A fitted model's guesses:

ML-r2SCAN with HSE06 band edges run on ordered In0.5Ga0.5N (space group Pmc21), aluminum dopant on an indium site (Al_In) (remark: further charges may be stable) finished: charge-state transition level (1+/0) under the CBM = 1.74 eV
ML-r2SCAN with HSE06 band edges run on Sn(SeO3)2 (stannic selenite) (space group P21/c), fluorine dopant on an oxygen site (F_O) (remark: further charges may be stable) finished: charge-state transition level (1+/0) under the CBM = 2.46 eV
ML-r2SCAN with HSE06 band edges run on Ba2Ge (space group Pnma), indium dopant on a germanium site (In_Ge) (remark: further charges may be stable) finished: charge-state transition level (1+/0) under the CBM = 0.25 eV
ML-hybrid DFT (HSE06) run on InGa2N3 (space group Cmc21), ruthenium dopant on a nitrogen site (Ru_N) (remark: further charges may be stable) finished: charge-state transition level (1+/0) under the CBM = 0.70 eV
ML-r2SCAN with HSE06 band edges run on Cd2SnGeP4 (space group I-4), chromium dopant on a cadmium site (Cr_Cd) (remark: further charges may be stable) finished: charge-state transition level (1+/0) under the CBM = 1.14 eV
ML-r2SCAN with HSE06 band edges run on BeS (beryllium monosulfide) (space group F-43m), chlorine dopant on a sulfur site (Cl_S) (remark: further charges may be stable) finished: charge-state transition level (1+/0) under the CBM = 0.11 eV
ML-r2SCAN with HSE06 band edges run on Lu5AlS9 (space group P-1), scandium dopant on an aluminum site (Sc_Al) (remark: further charges may be stable) finished: charge-state transition level (1+/0) under the CBM = 2.72 eV
ML-r2SCAN+rVV10 with HSE06 band edges run on AlSi2As3 (space group Cc), arsenic antisite on the aluminum site (As_Al) (remark: further charges may be stable) finished: charge-state transition level (1+/0) under the CBM = 0.66 eV
ML-DD-RSH-CAM run on AuSF (space group R-3), F on S's site (remark: further charges may be stable) finished: charge-state transition level (1+/0) under the CBM = 1.37 eV
ML-r2SCAN with HSE06 band edges run on Lu3Sc5O12 (space group Pmn21), oxygen self-interstitial (O_i) (remark: further charges may be stable) finished: charge-state transition level (1+/0) under the CBM = 4.90 eV
ML-r2SCAN with HSE06 band edges run on Ga2O3 (gallia) (space group C2/m), chlorine dopant on an oxygen site (Cl_O) (remark: further charges may be stable) finished: charge-state transition level (1+/0) under the CBM = 0.01 eV
ML-hybrid DFT (HSE06) run on YSc2N3 (space group P-3m1), oxygen dopant on a nitrogen site (O_N) (remark: further charges may be stable) finished: charge-state transition level (1+/0) under the CBM = 0.01 eV